Learned estimates of DFT results for known or invented materials (not first-principles results):

1. scheelite-structured CaWO<sub>4</sub>(112) with a Pd(111) overlayer: ML-r²SCAN+rVV10 (remark: this method failed a lab check) work of separation 0.75 J/m²
2. VPd<sub>2</sub>/H-terminated diamond(001) Schottky junction: ML-r²SCAN specific interfacial energy 1.83 J/m²
3. MgSn<sub>2</sub>As<sub>2</sub> (space group P3m1): ML-r²SCAN+rVV10 predicted E<sub>gap</sub> 0.00 eV
4. NaLuPd<sub>6</sub>Au<sub>2</sub>B<sub>2</sub> (space group P6/mmm), (0001) surface plane: ML-r²SCAN γ<sub>surf</sub> 1.15 J/m²